According to ML-r2SCAN, the (121) surface of Ca3Ga3N5 [P1] has an ionisation energy of 3.6 eV.
At the ML-r2SCAN+rVV10 level, a (0 0 1) slab of Ru2OBr8 [No. 12] shows an ionisation energy of 6.5 eV.
According to ML-r2SCAN, a (0 0 1) slab of Ra2Ta3NbBi4O18 [No. 139] has an ionisation energy of 4.9 eV.
According to ML-r2SCAN, a (0 2 1) slab of Na4Li7Cu3SnTe9 [No. 20] has an ionisation energy of 4.3 eV.
At the ML-r2SCAN+rVV10 level, a (10-10) slab of Cs2TeSe3 [No. 173] shows an ionisation energy of 4.5 eV.
According to ML-r2SCAN+rVV10, a (0 0 1) slab of CaHfNi2Sb2 [No. 115] has an ionisation energy of 2.7 eV.
According to ML-r2SCAN+rVV10, the (210) surface of SrGa4S7 [Pmn21] has an ionisation energy of 6.0 eV.
According to ML-r2SCAN, the (001) surface of La2YLuN4 [Pnnm] has an ionisation energy of 2.8 eV.
According to ML-r2SCAN+rVV10, a (0 0 1) slab of Na6HgTe3 [No. 139] has an ionisation energy of 4.3 eV.
At the ML-r2SCAN+rVV10 level, a (10-14) slab of Cs2NaPd3RhTe6 [No. 166] shows an ionisation energy of 4.2 eV.
At the ML-r2SCAN+rVV10 level, a (0 2 1) slab of SrCuSn2O6 [No. 65] shows an ionisation energy of 5.1 eV.
At the ML-r2SCAN level, a (0 0 1) slab of K2CuAsSe4 [No. 70] shows an ionisation energy of 4.4 eV.
At the ML-r2SCAN+rVV10 level, a (1 1 -1) slab of Si2GeN3F3 [No. 15] shows an ionisation energy of 7.9 eV.
At the ML-r2SCAN+rVV10 level, the (30-1) surface of In2Al2CSb2Te [C2] shows an ionisation energy of 5.0 eV.
According to ML-r2SCAN, a (1 0 0) slab of Ca2K3Br7 [No. 36] has an ionisation energy of 6.6 eV.
According to ML-r2SCAN, a (0 1 0) slab of CaHfSeO6 [No. 33] has an ionisation energy of 7.1 eV.